| Compound | Method | Remark | VBO (film − the substrate) [eV] |
|---|---|---|---|
| Li₂Se(111)/CaMg₂As₂(0001) heterojunction | ML-r2SCAN+rVV10 with HSE06 band edges | - | -1.79 |
| KDyS₂(10-14)/SrNb₂O₆(010) heterojunction | ML-r2SCAN+rVV10 with HSE06 band edges | 4f levels left out | 2.37 |
| NdRhO₃(100)/PbBrF(001) heterojunction | ML-r2SCAN+rVV10 with HSE06 band edges | 4f levels left out | 1.25 |
| CuBS₂(101)/WSe₂(0001) heterojunction | ML-r2SCAN+rVV10 with HSE06 band edges | - | -0.07 |
| CaGe₂O₅(10-1)/Ta₃N₅(110) heterojunction | ML-r2SCAN+rVV10 with HSE06 band edges | - | -1.89 |
| Pnma P2O5(100) on P63/mmc MoSe2(0001) | ML-r2SCAN+rVV10 with HSE06 band edges | - | -5.83 |
| La₄O₄Se₃(110)/BAs(110) heterojunction | ML-r2SCAN+rVV10 with HSE06 band edges | - | -0.94 |
| P-421m BaSe3(100) on F-43m AlSb(110) | ML-r2SCAN+rVV10 with HSE06 band edges | - | -0.85 |
| MgO(100)/Y₂MoO₆(100) heterojunction | ML-r2SCAN+rVV10 with HSE06 band edges | - | -0.02 |
| HfPdSn(110)/rhombohedral Al₂O₃(0001) heterojunction, coincidence cell 2 | ML-r2SCAN+rVV10 with HSE06 band edges | - | 4.12 |
| rhombohedral Ga₂O₃(0001)/GaAs(100) heterojunction | ML-r2SCAN+rVV10 with HSE06 band edges | - | -3.27 |
| CuAlS₂(110)/CuInSe₂(110) heterojunction | ML-r2SCAN+rVV10 with HSE06 band edges | - | -0.56 |